Values estimated by a neural network for possibly hypothetical materials.

We ran ML-r2SCAN meta-GGA on BeSiSb2 in Pna21 and found that its Poisson ratio is 0.21. When Re3Pr2La2SiC3 in No. 47 is calculated with ML-r2SCAN meta-GGA, the interband ε2 (5 eV) is 8. We ran ML-r²SCAN+U on Y3V4P6O24 in No. 2 and found that its gap slope with pressure is -2 meV/GPa. When IrBiNdAc6O15 in No. 62 is calculated with ML-r²SCAN shifted to the HSE06 gap, the birefringence at 589 nm is 0.12. When FeAl2S4 (iron thioaluminate) in No. 121 is calculated with ML-r2SCAN meta-GGA, the vibrational free energy (100 K) is 48 meV/atom. We ran ML-r2SCAN meta-GGA on CaMg4Ir in Pmma and found that its interband ε2 (1.25 eV) is 25. We ran ML-r2SCAN meta-GGA on a neutral Cu vacancy in Cu2Sc2O5 in Pna21 (Cu-rich) and found that its unrelaxed formation energy is 3.7 eV. When Ni6Ga2InSb3O18 in No. 146 is calculated with ML-PBEsol+U, the largest longitudinal d is 2 pC/N. When C12H16O3 in No. 2 is calculated with ML-r²SCAN+rVV10, the density is 1.3 g/cm³. When Li2RbRhCl6 in R3 is calculated with ML-r2SCAN meta-GGA, the hole density of states mass is 16 m_e. We ran ML-r²SCAN+rVV10 on ordered Sc6CoSbAs1.5P0.5Pd2 in No. 186 and found that its mean sound speed is 3.2 km/s. When an antimony-on-germanium substitution in Ba2Ge3O8 in No. 12 is calculated with ML-r²SCAN with HSE06 band edges (remark: further charges may be stable), the transition level below conduction band (+1/0) is 0.5 eV.